orthorhombic Ga₃Al₂P₃S₃ (space group Pmm2)
functional: ML-r2SCAN meta-GGA
αe: 0.6

monoclinic HfSe₃ (hafnium triselenide) (space group P2₁/m)
functional: ML-r²SCAN+rVV10 and r²SCAN
αe: 0.5

hexagonal LaSF (lanthanum fluorosulfide) (space group P6₃/mmc)
functional: ML-r2SCAN meta-GGA
αe: 2.1

Ca2Ag3TaO6 (space group C2)
functional: ML-r2SCAN meta-GGA
αe: 1.6

RhAlO3 (space group R-3c)
functional: ML-r2SCAN meta-GGA
αe: 1.1

orthorhombic BaZrS₃ (barium zirconium sulfide) (space group Pnma)
functional: ML-r²SCAN+rVV10 and r²SCAN
αe: 1.2

TiGe(BO3)2 (space group R-3)
functional: ML-r2SCAN meta-GGA
αe: 6

monoclinic CsTlF₂ (space group C2/m)
functional: ML-r2SCAN meta-GGA
αe: 5

rhombohedral RaSr₂(PO₄)₂ (space group R-3)
functional: ML-r2SCAN meta-GGA
αe: 3.3

monoclinic ordered K₀.₅Rb₀.₅InHgS₃ (space group P2₁)
functional: ML-r²SCAN+rVV10 and r²SCAN
αe: 1.5

triclinic C₁₀Na₁₂O₁₄Y₂ (space group P-1)
functional: ML-r²SCAN+rVV10 and r²SCAN
αe: 6

SrCa2In6O12 (space group Pca21)
functional: ML-r2SCAN meta-GGA
αe: 1.5

orthorhombic ScNiB₃Sb₂O₁₂ (space group Pmma)
functional: ML-r2SCAN meta-GGA
αe: 1.7

monoclinic VF₅ (vanadium pentafluoride) (space group C2/c)
functional: ML-r²SCAN+rVV10 and r²SCAN
αe: 10

Pt2SiO6 (space group C2/c)
functional: ML-r²SCAN+rVV10 and r²SCAN
αe: 0.8

orthorhombic ZnAsP (space group I2₁2₁2₁)
functional: ML-r2SCAN meta-GGA
αe: 0.24